Estimated by a model fitted to DFT

Formula, Method, Remark, Work of separation [J/m²]
Pm-3m Ni3Si(111) on Im-3m Fe(111), estimated r2SCAN+rVV10, -, 4.01
Bi₄O₇(010)/NaYS₂(0001) interface, estimated r2SCAN+rVV10, -, 1.45
Ru₇B₃(112̄0)/SnO₂(100) interface, estimated r2SCAN+rVV10, this method failed a lab check: work of separation, 2.57
TiC(100)/Sb₂Te₂Se(0001) interface, estimated r2SCAN+rVV10, this method failed a lab check: work of separation, 0.39
ZrGeO₄(001)/NaH(100) interface, estimated r2SCAN+rVV10, -, 0.73
Ir(110)/Ba₂OTe(001) interface, estimated r2SCAN+rVV10, this method failed a lab check: work of separation, 1.48
R-3m B13C2(0001) on P63/mmc Hf3Al3C5(0001), estimated r2SCAN+rVV10, -, 3.19
MgB₂(101̄1)/Mg₂Si(111) interface, estimated r2SCAN+rVV10, this method failed a lab check: work of separation, 1.07
TiIr₃(111)/ZrRu(111) interface, estimated r2SCAN+rVV10, -, 4.58
LiTl(100)/Ru(101̄0) interface, estimated r2SCAN+rVV10, -, 2.66
CsCl(100)/GaAs(110) interface, estimated r2SCAN+rVV10, -, 0.52
Ni₃Se₂(101̄1)/TaN(112̄0) (P6̄2m) interface, estimated r2SCAN+rVV10, -, 1.04
Zr(0001) on Hf-ended SrHfO3(010) (orthorhombic perovskite structure), estimated r2SCAN+rVV10, this method failed a lab check: a work of adhesion's change between two substrates, 2
ZrSiSe(001)/HgIn(011̄2) interface, estimated r2SCAN+rVV10, -, 0.53
Cu₃Au(111) in contact with BaF₂(111), estimated r2SCAN+rVV10, this method failed a lab check: a work of adhesion's change between two substrates, 0.5
CaSe(100)/IrP₃(100) interface, estimated r2SCAN+rVV10, -, 0.46
I4/mmm SnF4(001) on F-43m AlP(110), estimated r2SCAN+rVV10, -, 1.37
Pnma SrSnO3(001) on Pna21 BiInO3(010), estimated r2SCAN+rVV10, -, 2.55
FeAl₆(001)/rhombohedral MoS₂(0001) interface, estimated r2SCAN+rVV10, this method failed a lab check: work of separation, 0.66
Hf(0001) in contact with IrO₂(110), estimated r2SCAN+rVV10, "this method has passed no lab check, and failed one on pairs that react", 5.67
V₃Si(100)/ErSb(100) interface, estimated r2SCAN+rVV10, -, 2.13
Fm-3m SrO(100) on Fd-3m La2Hf2O7(110), estimated r2SCAN+rVV10, -, 1.13
P63/mmc Co(0001) on P6222 NbGe2(0001), estimated r2SCAN+rVV10, -, 3.79
NaYS₂(101̄4)/Bi₂Al₄O₉(010) interface, estimated r2SCAN+rVV10, -, 0.52
Nb₃Si₂(100)/In(101) interface, estimated r2SCAN+rVV10, -, 2.35
I4/mmm TaNi2(112) on Ibam SiSe2(110), estimated r2SCAN+rVV10, this method failed a lab check: work of separation, 1.04
Nb₅N₆(101̄2)/TiGa₃(101) interface, estimated r2SCAN+rVV10, -, 2.8
Pt₂Si(100)/Nb₂O₅(001) interface, estimated r2SCAN+rVV10, this method failed a lab check: work of separation, 0.73
Pa-3 PtP2(100) on I41/a BaWO4(001), estimated r2SCAN+rVV10, -, 0.84
Pm-3m HoMg(110) on Fm-3m Rb2Te(110), estimated r2SCAN+rVV10, this method failed a lab check: work of separation, 0.54
Pd₂Si(0001)/hexagonal MoTe₂(0001) interface, estimated r2SCAN+rVV10, this method failed a lab check: work of separation, 0.94
TiAl(101) in contact with Si-terminated CoSi(111), estimated r2SCAN+rVV10, "this method has passed no lab check, and failed one on pairs that react", 3.79